Machine-learning estimates, not calculations

Task: estimate the surrogate r2SCAN meta-GGA result for the Ta–vacancy pair moving on the In sublattice in cubic In2O3 (diindium trioxide) (Ia-3) (bixbyite, 1- charge state).
Answer: migration barrier 3.26 eV

Task: estimate the estimated r2SCAN meta-GGA result for interstitial O (O_i) diffusion in cubic SiC (carborundum) (F-43m) (3C, 2+ charge state).
Answer: migration barrier 3.25 eV

Task: estimate the ML-r2SCAN meta-GGA result for Sb migration by the interstitial mechanism in ZrO2 (P42/nmc) (tetragonal, charge +3).
Answer: migration barrier 2.02 eV

Q: What does ML-predicted r2SCAN meta-GGA give for interstitial Ru (Ru_i) diffusion in Si (elemental silicon) (2+ charge state)?
A: The migration barrier is 1.33 eV.

Q: What does ML-HSE06 hybrid DFT give for interstitial Cl (Cl_i) diffusion in MgO (magnesium monoxide) (1- charge state)?
A: The migration barrier is 1.44 eV.

Q: What does ML-HSE06 hybrid DFT give for F migration by the interstitial mechanism in CdTe (F-43m) (zinc-blende, charge +1)?
A: The migration barrier is 1.16 eV.

Task: estimate the ML-predicted r2SCAN meta-GGA result for interstitial As (As_i) diffusion in ZnTe (zinc telluride) (3+ charge state).
Answer: migration barrier 1.01 eV

Q: What does ML-r2SCAN meta-GGA give for Mo migration by the interstitial mechanism in TiO2 (I41/amd) (anatase, charge +2)?
A: The migration barrier is 1.48 eV.

Q: What does ML-estimated r2SCAN meta-GGA give for the C–vacancy pair moving on the O sublattice in trigonal GeO2 (germanium(IV) oxide) (P3121) (α-quartz, 2+ charge state)?
A: The migration barrier is 2.86 eV.

Q: What does estimated HSE06 hybrid DFT give for the Hf–vacancy pair moving on the Ge sublattice in Ge (germanium) (neutral charge state)?
A: The migration barrier is 1.79 eV.

Q: What does ML-estimated HSE06 hybrid DFT give for the Si–vacancy pair moving on the C sublattice in cubic C (carbon) (Fd-3m) (diamond-cubic, 1+ charge state)?
A: The migration barrier is 8.57 eV.

Task: estimate the surrogate HSE06 hybrid DFT result for interstitial Br (Br_i) diffusion in cubic BN (boron nitride) (F-43m) (zinc-blende, 1- charge state).
Answer: migration barrier 2.47 eV

Q: What does ML-predicted r2SCAN meta-GGA give for interstitial Cu (Cu_i) diffusion in hexagonal BeO (beryllium monoxide) (P63mc) (wurtzite, 2+ charge state)?
A: The migration barrier is 0.93 eV.

Task: estimate the surrogate r2SCAN meta-GGA result for Li migration by the vacancy mechanism in Al2O3 (C2/m) (θ-phase, on Al's site, paired with a vacancy of Al, charge -5).
Answer: migration barrier 2.24 eV